Surrogate-model predictions for possibly hypothetical materials (not simulated directly)

We ran ML-r2SCAN+D3 on amorphous As15S54Se31 (remark: a learned potential made the glass) and found that its predicted gap without tail states is 1.95 eV.
We ran ML-DFT-HSE06 on amorphous Si92Al8 oxynitride with 20% N (remark: a learned potential made the glass) and found that its predicted gap with tail states is 5.05 eV.
We ran ML-DFT-HSE06 on amorphous Sr54Si32La14 oxide (remark: a learned potential made the glass) and found that its predicted gap with tail states is 4.97 eV.
When amorphous Si48Al41Mn11 oxide is calculated with ML-DFT-HSE06 (remark: a learned potential made the glass), the predicted gap with tail states is 4.66 eV.